Rough figures, taken from calculations and perturbed at random.

The table lists the approximate r²SCAN+rVV10 with HSE06 band edges valence band lineup (ZrO<sub>2</sub> measured from Rb<sub>2</sub>Se<sub>3</sub>) for P42/nmc ZrO2(001) on Cmc21 Rb2Se3(010) as about -2.79 eV.
The entry for a film of Ca<sub>2</sub>Ta<sub>2</sub>O<sub>7</sub>(110) [Fd-3m] on GeSe(001) [Pnma] records the approximate r²SCAN+rVV10 with HSE06 band edges valence band lineup (Ca<sub>2</sub>Ta<sub>2</sub>O<sub>7</sub> measured from GeSe) as about -2.89 eV.
Method: approximate r²SCAN+rVV10 with HSE06 band edges; property: valence band lineup (InSe measured from Rb<sub>2</sub>S<sub>5</sub>); structure: a film of InSe(0001) [R3m] on Rb<sub>2</sub>S<sub>5</sub>(001) [P2<sub>1</sub>2<sub>1</sub>2<sub>1</sub>]; value: about -0.29 eV.
The approximate r²SCAN+rVV10 with HSE06 band edges data give the valence band lineup (BeO measured from TlF) for P63mc BeO(10-10) on Pbcm TlF(100) as -2.3 eV.
At the approximate r²SCAN+rVV10 with HSE06 band edges level, the valence band lineup (GeTe measured from AlSb) for a film of GeTe(11-20) [R3m] on AlSb(110) [F-43m] is about 0.08 eV.
The value we adopt for the approximate r²SCAN+rVV10 with HSE06 band edges valence band lineup (Ge measured from GeO<sub>2</sub>) of a film of Ge(100) [Fd-3m] on GeO<sub>2</sub>(100) [P4<sub>2</sub>/mnm] is 3.34 eV.
Note that the approximate r²SCAN+rVV10 with HSE06 band edges valence band lineup (CaAl<sub>4</sub>O<sub>7</sub> measured from Ge) for a film of CaAl<sub>4</sub>O<sub>7</sub>(110) [C2/c] on Ge(111) [Fd-3m] is about -4.12 eV.
Result for a film of CdTe(110) [F-43m] on LiZnP(110) [F-43m], approximate r²SCAN+rVV10 with HSE06 band edges level, valence band lineup (CdTe measured from LiZnP): about -0.53 eV.
System: a film of GeTe(100) [Fm-3m] on CaTe(100) [Fm-3m]; functional: approximate r²SCAN+rVV10 with HSE06 band edges; valence band lineup (GeTe measured from CaTe): about 1.0 eV.
Checked the approximate r²SCAN+rVV10 with HSE06 band edges valence band lineup (Si<sub>3</sub>Ge measured from RbLaSe<sub>2</sub>) for a film of Si<sub>3</sub>Ge(112) [P-4m2] [diamond structure (110)] on RbLaSe<sub>2</sub>(10-14) [R-3m] and got about 1.74 eV.
System: a film of MgIn<sub>2</sub>S<sub>4</sub>(100) [Fd-3m] on LaAlO<sub>3</sub>(01-12) [R-3c]; functional: approximate r²SCAN+rVV10 with HSE06 band edges; valence band lineup (MgIn<sub>2</sub>S<sub>4</sub> measured from LaAlO<sub>3</sub>): 1.14 eV.
The predicted valence band lineup (GaAs measured from InN) for a film of GaAs(110) [F-43m] on InN(11-20) [P6<sub>3</sub>mc], using approximate r²SCAN+rVV10 with HSE06 band edges, is 1.13 eV.
